rhombohedral Y<sub>3</sub>O<sub>3</sub>SeCl in R3m, No. 160; ML-hybrid DFT (HSE06); predicted VBM–CBM gap: 3.13 eV
crystalline TiSr/amorphous Al<sub>2</sub>O<sub>3</sub> gate stack, with 2 O/nm² at the interface; ML-DFT (r2SCAN) (remark: a learned potential made the glass); work per unit area to separate the interface without relaxation: 3.15 J/m^2
(010)-oriented orthorhombic LiRbZrS<sub>3</sub> surface in Cmcm, No. 63; ML-r2SCAN+rVV10; VBM depth below vacuum: 3.45 eV
glassy Te<sub>47</sub>Si<sub>30</sub>Sb<sub>23</sub>; ML-r2SCAN with HSE06's shift (remark: a learned potential made the glass; this method failed a lab check); predicted optical band gap E<sub>g</sub> from the Tauc plot: 0.80 eV
cubic indium monophosphide in F-43m, No. 216, Sn dopant on an In site (Sn<sub>In</sub>); ML-r2SCAN+rVV10 with HSE06 band edges (remark: further charges may be stable); transition level ε(0/+) measured from the VBM: 1.39 eV
Co<sub>3</sub>Ru/amorphous HfO<sub>2</sub> gate stack, with 4.5 O/nm² at the interface; ML-DFT (r2SCAN) (remark: a learned potential made the glass; this method failed a lab check); eWF: 4.96 eV
hexagonal CsTmTe<sub>2</sub> in P6<sub>3</sub>/mmc, No. 194; ML-r2SCAN and r2SCAN+rVV10; static dielectric constant: 11.3
Cu3MnS4 in I-42m, (102) surface; ML-r2SCAN+rVV10; vacuum work function: 5.98 eV
tetragonal Y<sub>2</sub>Ni<sub>4</sub>GaGe<sub>3</sub> in P4mm, No. 99; ML-r2SCAN, from the Fermi surface; ⟨ω<sub>p</sub>⟩: 4.84 eV
largely disordered Lu/amorphous ZrO<sub>2</sub> gate stack; ML-DFT (r2SCAN) (remark: a learned potential made the glass); work per unit area to separate the interface without relaxation: 5.52 J/m^2
cubic silver bismuth sulphide in Fd-3m, No. 227; ML-DFT (r2SCAN); predicted VBM–CBM gap: 1.07 eV
glassy La<sub>2</sub>O<sub>3</sub>-Ta<sub>2</sub>O<sub>5</sub> (molar ratio 69:31); ML-DFT (r2SCAN) (remark: a learned potential made the glass); static dielectric constant: 23.3
CAsS in Pnna, C vacancy; ML-hybrid DFT (HSE06) (remark: further charges may be stable); transition level ε(-/0) measured from the VBM: 1.64 eV
ThS<sub>2</sub>(001)/AgScSe<sub>2</sub>(0001) interface, fit 2; ML-r2SCAN+rVV10 (remark: this method failed a lab check); interface separation energy: 1.19 J/m^2
Tb7Cu3S12 in P31m, temperature: 300; ML-DFT (r2SCAN); isotropic average of the lattice thermal conductivity tensor at 300 K without isotopic disorder (phonon Boltzmann equation, r2SCAN meta-GGA): 1.91 W/m·K
(310)-oriented tetragonal YB<sub>2</sub>C<sub>2</sub> surface in P4/mbm, No. 127; ML-DFT (r2SCAN); surface energy: 1.96 J/m^2